ML-r²SCAN+rVV10 predicts that Sr₃MgTe₄(110) (No. 65) has a surface formation energy of 0.6 J/m^2. ML-DFT-r2SCAN predicts that SrRuSn₃(213) (No. 107) has a surface formation energy of 0.9 J/m^2. ML-DFT-r2SCAN gives Sr₅Y₂In₁₀CuSn(0001) (No. 187) a surface formation energy of 0.7 J/m^2. ML-r²SCAN+rVV10 gives Y₇Cu₃Te₁₂(-111) (No. 1) a surface formation energy of 0.5 J/m^2. ML-DFT-r2SCAN predicts that Ca₂Ni₅Cu₁₂(0001) (No. 166) has a surface formation energy of 1.5 J/m^2. ML-DFT-r2SCAN gives Mg₂MnFeN₄(100) (No. 82) a surface formation energy of 1.7 J/m^2. ML-DFT-r2SCAN predicts that the (103) surface of ScCu6Al2 (P4/mmm) has a surface formation energy of 1.6 J/m^2. ML-DFT-r2SCAN gives CdNbO₃(001) (No. 2) a surface formation energy of 0.5 J/m^2.